ML-r2SCAN+rVV10 predicts that the WSSe monolayer (Se side down)/Ru(10-10) interface has an unrelaxed work of adhesion of 1.3 J/m². ML-r2SCAN+rVV10 predicts that P6<sub>3</sub>/mmc Nb<sub>2</sub>GaC(10-10) on P4/mmm CuAu(110) (remark: this method failed a lab check) has a work per unit area to separate the interface into two free surfaces of 2.4 J/m². ML-r²SCAN predicts that the Zn<sub>2</sub>Co<sub>3</sub>ReAsS<sub>7</sub> (100) surface in #215 has a surface formation energy of 0.8 J/m². ML-r²SCAN gives amorphous Ge<sub>44</sub>Y<sub>25</sub>Se<sub>31</sub> (remark: a learned potential made the glass) a zero-frequency dielectric constant of 22. ML-r2SCAN+rVV10 gives amorphous Ge<sub>45</sub>Si<sub>33</sub>Sn<sub>22</sub> (remark: a learned potential made the glass) a mass per unit volume of 5.1 g/cc. ML-r²SCAN gives intermetallic SrRh<sub>6</sub>Ga<sub>12</sub> in #166 a plasma frequency of 2.9 eV. ML-r²SCAN gives Cr<sub>3</sub>FeGe<sub>4</sub> (chromium iron germanide) in #146 a predicted E<sub>gap</sub> of 0.0 eV. ML-r2SCAN+rVV10 predicts that amorphous Ge<sub>22</sub>Sb<sub>12</sub>Sn<sub>5</sub>Se<sub>61</sub> (remark: a learned potential made the glass) has a modulus of elasticity of 19 GPa. an ML model of the study of adsorption in HSE06+D4 (starting from r2SCAN's structures) gives the intermetallic BaRu<sub>3</sub>Pb<sub>6</sub> (010) surface in #63 an energy of adsorption of carbon from D4-corrected HSE06 of 3.7 eV. ML-r²SCAN predicts that YAt<sub>5</sub> in #191 has a modulus of elasticity in shear of 4.4 GPa. ML-r2SCAN+U gives Cs2TlCrF6 in R3 a predicted E<sub>gap</sub> of 4.1 eV. ML-r²SCAN predicts that an amorphous SiO<sub>2</sub>–HfO<sub>2</sub> dielectric stack incorporating a layer of Eu–Mo–O with cation fractions of 50% Eu and 50% Mo (remark: a learned potential made the glass; this method failed a lab check; the HfO2 is largely crystalline) has a shift in threshold voltage of -0.31 V. ML-GGA-PBEsol gives the (110) surface plane of Er<sub>3</sub>AlN (erbium aluminum nitride) in #221 a vacuum work function of 2.7 eV. ML-r²SCAN predicts that Mg3Ga8Cu9 in Pnnm has a ΔH<sub>f</sub> of -0.1 eV/atom. ML-r2SCAN+rVV10 gives P4/nmm PaAs2(001) on F-43m BeS(110) (remark: this method failed a lab check) a work per unit area to separate the interface into two free surfaces of 0.3 J/m². ML-r²SCAN gives crystalline MoScC<sub>2</sub> on an amorphous ZrO<sub>2</sub> substrate (remark: a learned potential made the glass; this method failed a lab check) an effective gate work function φ<sub>m</sub>,eff of 4.0 eV.